Properties predicted by machine learning:

ML-r²SCAN with HSE06's shift run on glassy Te0.59Se0.24Ge0.17 (remark: a learned potential made the glass; this method failed a lab check) finished: predicted band gap energy by the Tauc method = 0.79 eV
ML-r²SCAN with HSE06's shift run on glassy Se0.47As0.23Ge0.23Sb0.07 (remark: a learned potential made the glass; this method failed a lab check) finished: predicted band gap energy by the Tauc method = 1.17 eV
ML-r²SCAN with HSE06's shift run on amorphous Al55Si43B2 oxide (remark: a learned potential made the glass; this method failed a lab check) finished: predicted band gap energy by the Tauc method = 6.21 eV
ML-r²SCAN with HSE06's shift run on glassy Se0.7Ga0.24Sb0.06 (remark: a learned potential made the glass; this method failed a lab check) finished: predicted band gap energy by the Tauc method = 1.33 eV
ML-r²SCAN with HSE06's shift run on glassy Zr0.63Ba0.27Al0.1O1.68 (remark: a learned potential made the glass; this method failed a lab check) finished: predicted band gap energy by the Tauc method = 5.28 eV
ML-r²SCAN with HSE06's shift run on glassy S0.65Sb0.18Zr0.17 (remark: a learned potential made the glass; this method failed a lab check) finished: predicted band gap energy by the Tauc method = 1.94 eV
ML-r²SCAN with HSE06's shift run on glassy In0.36Al0.27Te0.19Se0.18 (remark: a learned potential made the glass; this method failed a lab check) finished: predicted band gap energy by the Tauc method = 0.94 eV
ML-r²SCAN with HSE06's shift run on glassy aluminum silicon yttrium oxynitride (Si/(Al+Si+Y) = 0.4, Y/(Al+Si+Y) = 0.12, N/(N+O) = 0.5) (remark: a learned potential made the glass; this method failed a lab check) finished: predicted band gap energy by the Tauc method = 4.68 eV